Sn(100) on Ga2O3(11−20) (corundum structure) was studied in ML-r2SCAN+rVV10 (remark: this method failed a lab check), where its work of separation W$_{sep}$ equals 0.64 J/m^2.
the CuZn(110)/ruthenium diboride (110) interface was studied in ML-r2SCAN+rVV10 (remark: this method failed a lab check), where its work of separation W$_{sep}$ equals 3.15 J/m^2.
Within ML-r2SCAN+rVV10, the platinum(001)/hafnium carbide (001) interface (remark: this method failed a lab check) is found to have a work of separation W$_{sep}$ of 3.70 J/m^2.
the lead(001)/Zr-terminated strontium zirconate (101) interface was studied in ML-r2SCAN+rVV10 (remark: this method failed a lab check), where its work of separation W$_{sep}$ equals 0.54 J/m^2.
Within ML-r2SCAN+rVV10, the CuPd(110)/α-cristobalite-structured silica(001) interface (remark: this method failed a lab check) is found to have a work of separation W$_{sep}$ of 1.67 J/m^2.
the scandium trialuminide (111)/barium tungstate (001) interface was studied in ML-r2SCAN+rVV10 (remark: this method failed a lab check), where its work of separation W$_{sep}$ equals 0.70 J/m^2.
the lead(001)/ditungsten carbide (111) interface was studied in ML-r2SCAN+rVV10 (remark: this method failed a lab check), where its work of separation W$_{sep}$ equals 1.97 J/m^2.
Ca(111) on Sb2O3(100) (valentinite structure) was studied in ML-r2SCAN+rVV10 (remark: this method failed a lab check), where its work of separation W$_{sep}$ equals 0.91 J/m^2.
Co(0001) on B2O3(01−11) (trigonal boria structure) was studied in ML-r2SCAN+rVV10 (remark: this method failed a lab check), where its work of separation W$_{sep}$ equals 0.52 J/m^2.
Bi(0001) on PdSi(111) (MnP structure) was studied in ML-r2SCAN+rVV10 (remark: this method failed a lab check), where its work of separation W$_{sep}$ equals 0.98 J/m^2.
Within ML-r2SCAN+rVV10, the hafnium(0001)/calcium titanate (100) interface (remark: this method failed a lab check) is found to have a work of separation W$_{sep}$ of 2.46 J/m^2.
the aluminum(111)/Ga-terminated Ti$_{2}$GaC(0001) interface was studied in ML-r2SCAN+rVV10 (remark: this method failed a lab check), where its work of separation W$_{sep}$ equals 2.16 J/m^2.
the cadmium(0001)/titanium monosilicide (210) interface was studied in ML-r2SCAN+rVV10 (remark: this method failed a lab check), where its work of separation W$_{sep}$ equals 1.36 J/m^2.
the copper(001)/barium tungstate (001) interface was studied in ML-r2SCAN+rVV10 (remark: this method failed a lab check), where its work of separation W$_{sep}$ equals 0.63 J/m^2.
the tungsten(110)/corundum-structured gallium oxide (11$\bar{2}$0) interface was studied in ML-r2SCAN+rVV10 (remark: this method failed a lab check), where its work of separation W$_{sep}$ equals 2.73 J/m^2.
Within ML-r2SCAN+rVV10, Au(001) on YVO4(100) (zircon structure) (remark: this method failed a lab check) is found to have a work of separation W$_{sep}$ of 0.60 J/m^2.
Within ML-r2SCAN+rVV10, the tantalum(110)/yttrium fluoride (111) interface (remark: this method failed a lab check) is found to have a work of separation W$_{sep}$ of 1.00 J/m^2.
Within ML-r2SCAN+rVV10, the barium(110)/Ta-terminated tungsten carbide-structured tantalum nitride (0001) interface (remark: this method failed a lab check) is found to have a work of separation W$_{sep}$ of 2.11 J/m^2.
the nickel monoaluminide (110)/sodium fluoride (001) interface was studied in ML-r2SCAN+rVV10 (remark: this method failed a lab check), where its work of separation W$_{sep}$ equals 0.40 J/m^2.
Sn(100) on Ni2Si(100) (Co2Si structure) was studied in ML-r2SCAN+rVV10 (remark: this method failed a lab check), where its work of separation W$_{sep}$ equals 2.13 J/m^2.
the cobalt aluminide (110)/tetragonal zirconia-structured zirconia(101) interface was studied in ML-r2SCAN+rVV10 (remark: this method failed a lab check), where its work of separation W$_{sep}$ equals 1.35 J/m^2.
Within ML-r2SCAN+rVV10, the rhenium(0001)/C54-structured titanium disilicide (001) interface (remark: this method failed a lab check) is found to have a work of separation W$_{sep}$ of 4.65 J/m^2.
Within ML-r2SCAN+rVV10, the calcium(111)/Al-terminated Nb$_{2}$AlC(0001) interface (remark: this method failed a lab check) is found to have a work of separation W$_{sep}$ of 1.91 J/m^2.
Sb(0001) on Sr2TiO4(001) (K2NiF4 structure) was studied in ML-r2SCAN+rVV10 (remark: this method failed a lab check), where its work of separation W$_{sep}$ equals 0.36 J/m^2.
Within ML-r2SCAN+rVV10, the CuAu(101)/rutile-structured germanium dioxide (100) interface (remark: this method failed a lab check) is found to have a work of separation W$_{sep}$ of 0.56 J/m^2.
Within ML-r2SCAN+rVV10, the cobalt(0001)/SrO-terminated strontium titanate (001) interface (remark: this method failed a lab check) is found to have a work of separation W$_{sep}$ of 1.00 J/m^2.
the palladium(111)/potassium bromide (110) interface was studied in ML-r2SCAN+rVV10 (remark: this method failed a lab check), where its work of separation W$_{sep}$ equals 0.66 J/m^2.
Within ML-r2SCAN+rVV10, the titanium(0001)/hafnium germanate (001) interface (remark: this method failed a lab check) is found to have a work of separation W$_{sep}$ of 3.75 J/m^2.
Within ML-r2SCAN+rVV10, the ruthenium(0001)/aluminum fluoride (11$\bar{2}$0) interface (remark: this method failed a lab check) is found to have a work of separation W$_{sep}$ of 0.40 J/m^2.
Within ML-r2SCAN+rVV10, Mg(0001) on AlF3(11−20) (rhombohedral trifluoride structure) (remark: this method failed a lab check) is found to have a work of separation W$_{sep}$ of 0.37 J/m^2.
Within ML-r2SCAN+rVV10, the gold(111)/TiO2-terminated barium titanate (001) interface (remark: this method failed a lab check) is found to have a work of separation W$_{sep}$ of 0.86 J/m^2.
the rhodium(001)/Si-terminated cobalt monosilicide (111) interface was studied in ML-r2SCAN+rVV10 (remark: this method failed a lab check), where its work of separation W$_{sep}$ equals 4.65 J/m^2.